compound; symmetry; method; result
Co1 O3 Y1; P63, No. 173; ML-r2SCAN+U; spacing of the two lowest conduction bands in the spin channel of the CBM 0.0 eV
Fm-3m Cs2SnCl6(110) on C2/m BiSe2(100); -; ML-r2SCAN+rVV10 with HSE06 band edges; conduction-band edge of Cs2SnCl6 above that of BiSe2 0.2 eV